Rough figures, taken from calculations and perturbed at random.

The predicted valence band offset (Ge relative to Si) for the Ge/Si(110) interface, using approximate HSE, is 0.97 eV.
This section concerns the interface of Si0.5Ge0.5 on Si(110) (remark: the alloy is an ordered stand-in), whose valence band offset (Si0.5Ge0.5 relative to Si) in approximate HSE is 0.47 eV.
For the Al0.25Ga0.75N/GaN(0001) interface, we find the approximate r²SCAN valence band offset (Al0.25Ga0.75N relative to GaN) to be -0.10 eV.
Using approximate r²SCAN, we find that the valence band offset (GaAs relative to Ge) for the interface of GaAs on Ge(001) is -0.81 eV.
Within approximate HSE, the valence band offset (Al0.5Ga0.5As relative to GaAs) for the interface of Al0.5Ga0.5As on GaAs(001) comes to -0.29 eV.
For reference, the approximate HSE valence band offset (In0.5Ga0.5As relative to InP) for the interface of In0.5Ga0.5As on InP(001) is about 0.15 eV.
Q: What is the approximate r²SCAN valence band offset (Si0.5Ge0.5 relative to Si) for the interface of Si0.5Ge0.5 grown on (001) silicon (remark: the alloy is an ordered stand-in)? A: 0.36 eV.
Density functional theory with approximate HSE puts the valence band offset (AlN relative to GaN) for the AlN/GaN(0001) interface at -0.4 eV.
The approximate r²SCAN functional places the valence band offset (InAs relative to GaSb) for the InAs/GaSb(001) interface at -0.6 eV.
Applied to the interface of Ge on Si(001), approximate HSE gives the valence band offset (Ge relative to Si) as about 0.63 eV.
Note on the interface of GaAs grown on (110) germanium: valence band offset (GaAs relative to Ge) with approximate r²SCAN is -0.52 eV.
Turning to the interface of Al0.25Ga0.75As on GaAs(001), the approximate r²SCAN valence band offset (Al0.25Ga0.75As relative to GaAs) amounts to -0.05 eV.
Property: valence band offset (Si0.75Ge0.25 relative to Si); system: the interface of Si0.75Ge0.25 on Si(110) (remark: the alloy is an ordered stand-in); approximate HSE value: 0.4 eV.
For the valence band offset (Ge relative to Si) for the Ge/Si(001) interface, the approximate HSE value is about 0.9 eV.
The approximate HSE number for the valence band offset (GaAs relative to Ge) of the interface of GaAs grown on (110) germanium is -0.6 eV.
Note on the interface of GaAs grown on (110) germanium: valence band offset (GaAs relative to Ge) with approximate HSE is about -0.75 eV.
Estimated valence band offset (In0.5Al0.5As relative to InP) for the In0.5Al0.5As/InP(001) interface (approximate r²SCAN): about 0.07 eV.
